Properties predicted by machine learning for real and hypothetical materials.

When Hf₂Sb₂Te₁₁Se₄ [R3̄m] is calculated with ML-r2SCAN and r2SCAN+rVV10, the high-frequency dielectric constant ε∞ is 20.4.
When Zr₆O₁₃H₂ [C2/m] is calculated with ML-r2SCAN meta-GGA, the high-frequency dielectric constant ε∞ is 4.09.
We ran ML-r2SCAN and r2SCAN+rVV10 on ZrO2N [Pm] and found that its high-frequency dielectric constant ε∞ is 4.43.
We ran ML-HSE06 hybrid DFT on α-calcium chromite and found that its high-frequency dielectric constant ε∞ is 3.98.
We ran ML-HSE06 hybrid DFT on Sn₂SrF₆ [C2/c] and found that its high-frequency dielectric constant ε∞ is 2.83.
We ran ML-HSE06 hybrid DFT on RaVO₆As [P2₁/c] and found that its high-frequency dielectric constant ε∞ is 3.41.
We ran ML-HSE06 hybrid DFT on MgPbF₆ [Cmmm] and found that its high-frequency dielectric constant ε∞ is 2.21.
When Co₃LaO₆ [C2/m] is calculated with ML-HSE06 hybrid DFT, the high-frequency dielectric constant ε∞ is 4.89.
When Zn2BO4 [P21/c] is calculated with ML-r2SCAN+U and HSE06, the high-frequency dielectric constant ε∞ is 3.00.
We ran ML-r2SCAN+U and PBEsol+U on VCoBiO₅ [P1̄] and found that its high-frequency dielectric constant ε∞ is 5.45.
We ran ML-r2SCAN meta-GGA on HgCu₂SiSe₃S [Cm] and found that its high-frequency dielectric constant ε∞ is 10.4.
When SrSnGe2O7 [C2] is calculated with ML-HSE06 hybrid DFT, the high-frequency dielectric constant ε∞ is 3.23.